Surrogate-model predictions

Task: estimate the ML-estimated r2SCAN+rVV10 result for the ZnGeP<sub>2</sub>(110)/Rb<sub>2</sub>S(110) interface.
Answer: work of interfacial separation 0.75 J m-2

Q: What does ML-estimated r2SCAN+rVV10 give for the BaNbO<sub>3</sub>(100)/LaYO<sub>3</sub>(001) interface (remark: this method failed a lab check: work of separation)?
A: The work of interfacial separation is 1.61 J m-2.

Q: What does ML-estimated r2SCAN+rVV10 give for R-3m B(01-12) on P4/nmm LiOH(001)?
A: The work of interfacial separation is 1.26 J m-2.

Q: What does ML-estimated r2SCAN+rVV10 give for the BaAg<sub>5</sub>(0001)/Bi(0001) interface?
A: The work of interfacial separation is 0.87 J m-2.

Task: estimate the ML-estimated r2SCAN+rVV10 result for F-43m InP(110) on P-4m2 AlGaAs2(001) [zincblende (100)].
Answer: work of interfacial separation 0.76 J m-2

Task: estimate the ML-estimated r2SCAN+rVV10 result for the HoTe(100)/LaOF(100) interface (remark: this method failed a lab check: work of separation).
Answer: work of interfacial separation 0.82 J m-2

Task: estimate the ML-estimated r2SCAN+rVV10 result for the VNi<sub>3</sub>(101)/Ta(110) interface.
Answer: work of interfacial separation 5.17 J m-2

Task: estimate the ML-estimated r2SCAN+rVV10 result for P63/mmc Tb(0001) on Fm-3m NiSi2(111).
Answer: work of interfacial separation 3.8 J m-2

Task: estimate the ML-estimated r2SCAN+rVV10 result for the CaZrO<sub>3</sub>(010)/InGaO<sub>3</sub>(0001) interface.
Answer: work of interfacial separation 1.4 J m-2

Q: What does ML-estimated r2SCAN+rVV10 give for the PrN(100)/B<sub>6</sub>P(01-12) interface?
A: The work of interfacial separation is 1.73 J m-2.

Task: estimate the ML-estimated r2SCAN+rVV10 result for the CaZn<sub>2</sub>P<sub>2</sub>(0001)/Pr<sub>2</sub>O<sub>2</sub>S(0001) interface.
Answer: work of interfacial separation 1.5 J m-2

Task: estimate the ML-estimated r2SCAN+rVV10 result for Pnma Ru2Si(001) on I41/amd YSi2(001).
Answer: work of interfacial separation 4.04 J m-2

Q: What does ML-estimated r2SCAN+rVV10 give for Fm-3m Co2MnSi(110) on I4/mmm Pt2Si(112)?
A: The work of interfacial separation is 3.96 J m-2.

Task: estimate the ML-estimated r2SCAN+rVV10 result for the Co<sub>2</sub>Al<sub>9</sub>(101)/WTe<sub>2</sub>(001) interface.
Answer: work of interfacial separation 1.12 J m-2

Task: estimate the ML-estimated r2SCAN+rVV10 result for the Ni<sub>2</sub>B(101)/Cu<sub>2</sub>S(101) interface (remark: this method failed a lab check: work of separation).
Answer: work of interfacial separation 2.38 J m-2

Q: What does ML-estimated r2SCAN+rVV10 give for the LaPd<sub>3</sub>(100)/AgCd<sub>2</sub>GaS<sub>4</sub>(100) interface (remark: this method failed a lab check: work of separation)?
A: The work of interfacial separation is 1.78 J m-2.

Task: estimate the ML-estimated r2SCAN+rVV10 result for the TiGe<sub>2</sub>(010)/MgMoN<sub>2</sub>(0001) interface (remark: this method failed a lab check: work of separation).
Answer: work of interfacial separation 1.7 J m-2

Task: estimate the ML-estimated r2SCAN+rVV10 result for the CaAg(010)/RuB<sub>2</sub>(100) interface.
Answer: work of interfacial separation 2.8 J m-2

Task: estimate the ML-estimated r2SCAN+rVV10 result for the body-centered cubic W(110)/RhTe(10-11) interface.
Answer: work of interfacial separation 3.76 J m-2

Task: estimate the ML-estimated r2SCAN+rVV10 result for the Ge(110)/FeP<sub>2</sub>(010) interface.
Answer: work of interfacial separation 1.72 J m-2

Q: What does ML-estimated r2SCAN+rVV10 give for the Nb<sub>3</sub>Se<sub>4</sub>(11-20)/Ag<sub>2</sub>SO<sub>4</sub>(111) interface (remark: this method failed a lab check: work of separation)?
A: The work of interfacial separation is 0.67 J m-2.

Task: estimate the ML-estimated r2SCAN+rVV10 result for Pnma LaLuO3(001) on I4/mmm KrF2(112).
Answer: work of interfacial separation 2.39 J m-2

Task: estimate the ML-estimated r2SCAN+rVV10 result for the NdPt<sub>2</sub>(110)/hexagonal YSi<sub>2</sub>(10-11) interface.
Answer: work of interfacial separation 3.08 J m-2

Q: What does ML-estimated r2SCAN+rVV10 give for P63/mmc Cr2AlC(0001) on C2/m Ca3V2O8(100) (remark: this method failed a lab check: work of separation)?
A: The work of interfacial separation is 1.43 J m-2.

Task: estimate the ML-estimated r2SCAN+rVV10 result for P63/mmc Tb(10-10) on P6/mmm YB2(10-11).
Answer: work of interfacial separation 2.53 J m-2

Q: What does ML-estimated r2SCAN+rVV10 give for Pnma Ca2GeO4(010) on P21/m HfSe3(001)?
A: The work of interfacial separation is 0.34 J m-2.

Task: estimate the ML-estimated r2SCAN+rVV10 result for the IrSi(011)/PrN(100) interface (remark: this method failed a lab check: work of separation).
Answer: work of interfacial separation 2.22 J m-2

Q: What does ML-estimated r2SCAN+rVV10 give for the AlF<sub>3</sub>(01-12)/BAs(110) interface?
A: The work of interfacial separation is 0.73 J m-2.

Q: What does ML-estimated r2SCAN+rVV10 give for the Ir<sub>3</sub>Si(101)/MgPdF<sub>6</sub>(11-20) interface (remark: this method failed a lab check: work of separation)?
A: The work of interfacial separation is 2.49 J m-2.

Q: What does ML-estimated r2SCAN+rVV10 give for the Ir(001)/rock salt-structured HfN(110) interface (remark: this method has passed no lab check, and failed one on pairs that react)?
A: The work of separation (WoS) is 5.27 J m-2.

Q: What does ML-estimated r2SCAN+rVV10 give for the GeSe(100)/YCuS<sub>2</sub>(001) interface?
A: The work of interfacial separation is 0.42 J m-2.

Q: What does ML-estimated r2SCAN+rVV10 give for the V<sub>5</sub>Si<sub>3</sub>(100)/WSi<sub>2</sub>(001) interface?
A: The work of interfacial separation is 4.99 J m-2.